VRh6Ir (I4/mmm) was studied in ML-r²SCAN, where its highest plasma frequency equals 5.94 eV.
Within ML-r²SCAN, Zr3TiIr4Pt4 (Imm2, #44) is found to have a highest plasma frequency of 4.29 eV.
Nb14C6NTe7Se7 (P63/mmc, #194) was studied in ML-r²SCAN+rVV10, where its highest plasma frequency equals 2.64 eV.
Al16V4Pd9Au3 (P2/m, #10) was studied in ML-r²SCAN, where its highest plasma frequency equals 3.64 eV.
TaRh2Au (Pmmn) was studied in ML-r²SCAN, where its highest plasma frequency equals 4.12 eV.
Si3Hg6Ir2Rh (I4/m, #87) was studied in ML-r²SCAN, where its highest plasma frequency equals 4.28 eV.
BaSc2Ir2 (P4/mbm, #127) was studied in ML-r²SCAN, where its highest plasma frequency equals 3.63 eV.
Within ML-r²SCAN, Ti12Al2Fe3Rh4W4 (C2/m, #12) is found to have a highest plasma frequency of 2.70 eV.
Within ML-r²SCAN, MgFe2Pd9 (P4/mmm, #123) is found to have a highest plasma frequency of 4.90 eV.
CeZnH4 (Cmc21, #36) was studied in ML-r²SCAN, where its highest plasma frequency equals 0.95 eV.
Within ML-r²SCAN, PdIr5Cd6 (Immm, #71) is found to have a highest plasma frequency of 5.58 eV.
Gd2AuO2 (I4/mmm, #139) was studied in ML-r²SCAN, where its highest plasma frequency equals 4.72 eV.
Within ML-r²SCAN, Ag9CoGa2 (P4/mmm, #123) is found to have a highest plasma frequency of 6.23 eV.
Within ML-r²SCAN, NbIn5Al (P-1, #2) is found to have a highest plasma frequency of 4.49 eV.
Within ML-r²SCAN, Cr2Pd (Pnma, #62) is found to have a highest plasma frequency of 2.84 eV.
Within ML-r²SCAN, YGaPdAu3 (R-3m) is found to have a highest plasma frequency of 5.75 eV.
PdCuSn2 (P-3m1, #164) was studied in ML-r²SCAN, where its highest plasma frequency equals 7.82 eV.
Within ML-r²SCAN, Ba2RhIr (R3m, #160) is found to have a highest plasma frequency of 2.94 eV.
Within ML-r²SCAN, Sc3Pd4Al7 (C2/m, #12) is found to have a highest plasma frequency of 4.65 eV.
Sc2Fe (C2/m, #12) was studied in ML-r²SCAN, where its highest plasma frequency equals 2.15 eV.
Pd6PtGa5 (Cmmm, #65) was studied in ML-r²SCAN, where its highest plasma frequency equals 6.07 eV.
U4BiSe3 (Pmmm) was studied in ML-r²SCAN+rVV10, where its highest plasma frequency equals 2.57 eV.
Within ML-r²SCAN, Ge2La2Ir3 (P2, #3) is found to have a highest plasma frequency of 2.35 eV.
Within ML-r²SCAN, InMgZr2O (P4/mmm) is found to have a highest plasma frequency of 4.04 eV.